Cs2Bi4Se7 (P21/m) was studied in ML-r2SCAN meta-GGA, where its bulk modulus equals 25.9 GPa.

Er$_4$Cd$_3$Si$_2$ (P2/m) was studied in ML-r2SCAN meta-GGA, where its shear modulus equals 38.6 GPa.

the GaAs (100)–VPt$_2$ interface was studied in ML-r2SCAN meta-GGA, where its interface energy equals 0.90 J/m².

Within ML-r2SCAN meta-GGA, the (001) surface of Sc2Ru3Al9 (C2/c) is found to have a work function of 4.11 eV.

U$_6$SbBi$_{12}$ (R$\bar{3}$) was studied in ML-r²SCAN+U, where its predicted band gap equals 0.00 eV.

the In$_{0.25}$Al$_{0.625}$Ga$_{0.125}$As$_{0.25}$P$_{0.75}$–AlGaAs (Al content 62.5%) heterointerface on In$_{0.3125}$Al$_{0.6875}$As(001) was studied in ML-HSE06+SOC (remark: this method failed a lab check), where its hole barrier from the first layer into the second equals -0.27 eV.

An isolated P impurity in Nb (niobium metal) (Fm$\bar{3}$m) was studied in ML-r2SCAN meta-GGA, where its heat of solution from its element equals -1.36 eV.

TeAlSrON glass (27.9 at.% Te, 8.4 at.% Al, 1.9 at.% Sr, 45.1 at.% O and 16.7 at.% N) was studied in ML-r2SCAN meta-GGA (remark: a learned potential made the glass), where its formation energy equals -1.49 eV/atom.